Estimated by a model fitted to DFT

1. Pm-3m CoAl(110) on Fd-3m Ge(111): estimated r²SCAN+rVV10 (remark: this method failed a lab check: work of separation) ideal work of separation 2.41 J/m2